Estimated by a model fitted to DFT

* Pb(001) on PtCoO2(11−20) (delafossite structure): surrogate r2SCAN+rVV10 (remark: this method has passed no lab check, and failed one on pairs that react) ideal work of separation 1.6 J/m^2
* cubic CoAl(100)/hexagonal Ti3Al(0001): surrogate r2SCAN+rVV10 ideal work of separation 5.7 J/m^2
* P-6m2 MoC(10-11) on P6/mmm TaB2(10-11): surrogate r2SCAN+rVV10 ideal work of separation 3.3 J/m^2
* P63mc BeO(10-10) on P4bm Ba2TiSi2O8(100): surrogate r2SCAN+rVV10 ideal work of separation 1.1 J/m^2
* rhombohedral Ni3C(10-14)/cubic ScS(100): surrogate r2SCAN+rVV10 ideal work of separation 2.8 J/m^2
* Fd-3m LuIr2(100) on Fm-3m Ca(100): surrogate r2SCAN+rVV10 ideal work of separation 2.8 J/m^2
* monoclinic TaAs2(20-1)/tetragonal TiAl3(001): surrogate r2SCAN+rVV10 ideal work of separation 2.9 J/m^2
* hexagonal InGaO3(10-12)/cubic Si(111): surrogate r2SCAN+rVV10 ideal work of separation 2.4 J/m^2
* Nb(110) deposited on C54-type TiSi2(010): surrogate r2SCAN+rVV10 (remark: this method has passed no lab check, and failed one on pairs that react) ideal work of separation 3.9 J/m^2
* P-3m1 CaCd2Sb2(01-11) on Fd-3m C(111): surrogate r2SCAN+rVV10 ideal work of separation 2.2 J/m^2
* rhombohedral B13C2(0001)/cubic TaIr3(111): surrogate r2SCAN+rVV10 ideal work of separation 5 J/m^2
* Rh(111) deposited on MoB2(01−12): surrogate r2SCAN+rVV10 (remark: this method has passed no lab check, and failed one on pairs that react) ideal work of separation 4.3 J/m^2